A fitted model's guesses for possibly hypothetical materials.

[ML-r²SCAN] Sc3Au2S (space group P-3m1): Drude plasma energy ħΩ_p = 3.47 eV
[ML-r²SCAN] Ag5CaPdRh (space group Imm2, no. 44): Drude plasma energy ħΩ_p = 4.24 eV
[ML-r²SCAN] CuMg8 (space group I4/mmm, no. 139): Drude plasma energy ħΩ_p = 6.84 eV
[ML-r²SCAN] CuGa3Sr (space group I4mm, no. 107): Drude plasma energy ħΩ_p = 6.11 eV
[ML-r²SCAN] Au9BaTi2 (space group I4_1/amd, no. 141): Drude plasma energy ħΩ_p = 2.59 eV
[ML-r²SCAN] Cu6HfSc5 (space group Cmmm, no. 65): Drude plasma energy ħΩ_p = 4.27 eV
[ML-r²SCAN] GaMnPtRu (space group F-43m, no. 216): Drude plasma energy ħΩ_p = 3.56 eV
[ML-r²SCAN] Ca8MgSr2 (space group P4/mmm, no. 123): Drude plasma energy ħΩ_p = 2.87 eV